# Neural-network predictions for materials that may not exist

CsNa7Br2 [R-3m] was studied in ML-r²SCAN, where its ρ(300 K) equals 13.6 μΩ cm.
Zr4W4Si5 [C2/m] was studied in ML-r²SCAN, where its ΔHf equals -0.67 eV atom⁻¹.
Within ML-r²SCAN with HSE06 band edges, oxygen-site fluorine in LuBi3O6 [R-3] (remark: further charges may be stable) is found to have a (1+/0) charge transition level above the VBM of 2.81 eV.
Sc3Ta3CrS8 [P6322] was studied in ML-r²SCAN, where its ħω_p equals 1.36 eV.
Within ML-r²SCAN, the crystalline Hf3Al–a-ZrO2 interface (remark: a learned potential made the glass) is found to have a W_sep (unrelaxed) of 4.38 J m⁻².
Within ML-r²SCAN with HSE06 band edges, magnesium-site iron in magnesium metasilicate [C2/c] (remark: further charges may be stable) is found to have a (1+/0) charge transition level above the VBM of 2.96 eV.
Within ML-r²SCAN+rVV10, CaHg3Sr3O6(OH)Cl [Cm] is found to have a G-modulus of 16.6 GPa.
Aluminum-site magnesium in chalcopyrite copper aluminum telluride was studied in ML-HSE (remark: further charges may be stable), where its acceptor ionization energy (0/1−) equals 0.05 eV.
NaCu6ScO8 [Pm-3] was studied in ML-r²SCAN+U and HSE06, where its optical dielectric constant equals 5.54.
Within ML-r²SCAN, Y3SiAgAuGe3 [Cmm2] is found to have a G-modulus of 47.7 GPa.
amorphous Sb80Ta20 oxide was studied in an ML model of a learned potential, where its dens. equals 4.93 g/cm³.
In4GaP5 [P21] was studied in ML-r²SCAN, without spin-orbit coupling, averaged at 300 K, over all directions, where its average hole effective mass equals 0.58 m_e.
Within ML-r²SCAN, Mg3MnSe4 [Pmn21] is found to have a K0 of 51.1 GPa.
Within ML-HSE06+D3, Cs2GeSe3 [R3m] is found to have a predicted VBM–CBM gap of 2.61 eV.
Sc3GaTi2O10 [P21] was studied in ML-r²SCAN+U, where its hole effective mass mh* equals 3.9 m_e.
Ni(111) on top of WSi2(101) was studied in ML-r²SCAN+rVV10 (remark: this method failed a lab check), where its interfacial work of separation equals 4.28 J m⁻².
the ZrPt2Sn3(221) surface [Pn-3m] was studied in ML-RPBE, where its E_ads of CO (RPBE) equals -1.18 eV.
Within ML-HSEsol, Cs2LiGe3Sb [P213] (remark: without LO-TO splitting) is found to have an ω_max(Γ) of 359 cm^-1.
Na12Ge2PbS8O4 [P-1] was studied in ML-r²SCAN (remark: without LO-TO splitting), where its ω_max(Γ) equals 709 cm^-1.
a-Ga43Ta26Ge31 was studied in ML-HSE (remark: a learned potential made the glass), where its predicted band gap (tail states excluded) equals 2.46 eV.
BiAlTeO6 [P312] was studied in ML-HSE, where its optical dielectric constant equals 4.21.
A neutral oxygen monovacancy in arsenic dioxide [C2/m] (O-rich growth conditions) was studied in ML-r²SCAN+U, where its ΔEf equals 1.99 eV.
the Sr3Au2As7(010) surface [Cmmm] was studied in ML-r²SCAN, where its work function φ equals 4.02 eV.
Within ML-r²SCAN+rVV10, amorphous 64.8SiO2·13.6La2O3·21.6ZnO (remark: a learned potential made the glass) is found to have an E of 73 GPa.